Surrogate-model predictions for known or invented materials (not first-principles results)

Task: estimate the ML-r2SCAN result for the (111) surface of ZrMo2 (space group Fd-3m).
Answer: Ead of O using r²SCAN -2.84 eV

Q: What does ML-HSE06 give for Ta2Cu2Si2PtAu (space group Amm2)?
A: The predicted VBM–CBM gap is 0.00 eV.

Q: What does ML-r²SCAN with HSE06 band edges give for AlSb(110) covered by HfSi (remark: this method failed a lab check)?
A: The ΦBn is 0.85 eV.

Q: What does ML-r2SCAN give for Al₂Ta₄As(010) (space group Pbam)?
A: The surface formation energy is 1.93 J/m^2.

Task: estimate the ML-r2SCAN result for a neutral Sn vacancy defect in SnAc₅Te₄ (space group I4/m) (Sn-rich regime).
Answer: formation energy 3.00 eV

Q: What does ML-HSE06 on a learned potential's paths give for Mg vacancy diffusion in PtMgY₂O₆ (space group P2₁/c) (ion charge: 3, path: the easiest)?
A: The barrier height for migration is 2.53 eV.

Q: What does ML-r²SCAN+rVV10 give for Te3AsIr2Se3 (space group C2/m)?
A: The ωp is 2.24 eV.

Task: estimate the ML-HSE06 result for Zr substituting for La in AlScLa₂O₆ (space group P2₁/c) (remark: further charges may be stable).
Answer: (+1/0) level relative to the valence band maximum 5.02 eV

Q: What does ML-r²SCAN+rVV10 give for two-layer Pd₂OTe₂ (remark: this method failed a lab check)?
A: The ideal work of separation is 0.528 J/m^2.

Task: estimate the ML-r²SCAN+rVV10 result for PmSiTe (space group P4/nmm) (remark: 4f levels left out).
Answer: predicted VBM–CBM gap 0.00 eV

Task: estimate the ML-r²SCAN with hybrid band edges result for an amorphous Ti₀.₉Nb₀.₁O₁.₄₉N₀.₃₇ gate dielectric on SiGe (remark: a learned potential made the glass; this method failed a lab check).
Answer: ΔEc (barrier for electrons) 0.21 eV

Q: What does ML-r²SCAN with HSE06 band edges give for F on S's site in CaY2S4 (space group Pnma) (remark: further charges may be stable)?
A: The (+1/0) level relative to the valence band maximum is 2.54 eV.

Q: What does ML-r2SCAN give for PtBa₂O₂ (space group I4/mmm) (remark: without LO-TO splitting)?
A: The highest-frequency Γ mode without LO–TO splitting is 539 cm^-1.

Q: What does ML-r²SCAN+rVV10 with HSE06 band edges give for Se substituting for Cl in PaHfRb₂I₂Cl₂F₂ (space group P2₁/m) (remark: further charges may be stable)?
A: The acceptor ionization energy (0/−1) is 0.82 eV.

Q: What does ML-r²SCAN+rVV10 give for Sr2Cd2O2SeS (space group P3m1)?
A: The effective mass of electrons is 0.261 m₀.

Task: estimate the ML-r²SCAN+rVV10 result for a-Hf₂₉.₉Sr₈.₉O₄₅.₉N₁₅.₃ (remark: a learned potential made the glass).
Answer: energy of formation from the elements -3.13 eV per atom